Estimated by a model fitted to DFT

* TbHg(100) (Pm-3m)/Bi2Ti4O11(100) (C2/c): ML-r2SCAN+rVV10 (remark: this method failed a lab check: work of separation) interface separation energy 2.73 J m⁻²
* CoPt(101) (P4/mmm)/HoTl(100) (Pm-3m): ML-r2SCAN+rVV10 interface separation energy 3.86 J m⁻²
* Pnma Ru2Si(100) on I4/mcm CuAl2(110): ML-r2SCAN+rVV10 interface separation energy 4.89 J m⁻²
* CaZn2P2(10-11) (P-3m1)/AgScSe2(10-14) (P-3m1): ML-r2SCAN+rVV10 interface separation energy 0.84 J m⁻²
* orthorhombic perovskite-structured LaScO3(010) with a Ca(001) overlayer: ML-r2SCAN+rVV10 (remark: this method failed a lab check: a work of adhesion's change between two substrates) work of interfacial separation per unit area 1.72 J m⁻²
* CrB4(100) (Pnnm)/SrBi2Ta2O9(100) (Cmc2_1): ML-r2SCAN+rVV10 (remark: this method failed a lab check: work of separation) interface separation energy 3.03 J m⁻²
* Fm-3m Pd(100) on P-3m1 Ag2F(10-10): ML-r2SCAN+rVV10 interface separation energy 1.85 J m⁻²
* Ru(10-11) (P6_3/mmc)/LaH2(110) (Fm-3m): ML-r2SCAN+rVV10 interface separation energy 2.42 J m⁻²
* Rh(111) (Fm-3m)/NbGe2(0001) (P6_222): ML-r2SCAN+rVV10 interface separation energy 4.54 J m⁻²
* TaB(010) (Cmcm)/NiSi3P4(100) (I-42m): ML-r2SCAN+rVV10 (remark: this method failed a lab check: work of separation) interface separation energy 3.9 J m⁻²
* ErMg(100) (Pm-3m)/YB2(11-20) (P6/mmm): ML-r2SCAN+rVV10 interface separation energy 2.67 J m⁻²
* ZrC(100) (Fm-3m)/TiC(100) (Fm-3m): ML-r2SCAN+rVV10 interface separation energy 2.04 J m⁻²